Machine-learning estimates for real and hypothetical materials (not calculations):

ML-DFT (r2SCAN) run on Si₄Ni₈Pt₁₅ [Amm2], (011) facet finished: adsorption energy of CO by r2SCAN = -1.97 eV
an ML model of the study of adsorption in HSE06+D4 (starting from r2SCAN's structures) run on CsFe₄Te₄ [C2/m], (201̄) facet finished: adsorption energy of O by HSE06+D4 = 1.33 eV
ML-RPBE run on Co₁₅Ni₃SnPd₁₂ [P6₃mc], (101̄0) facet finished: adsorption energy of OOH by RPBE = 3.46 eV
an ML model of the study of adsorption in HSE06+D4 (starting from r2SCAN's structures) run on ScBeSi [P6₃/mmc], (101̄0) facet finished: adsorption energy of Cl by HSE06+D4 = -2.99 eV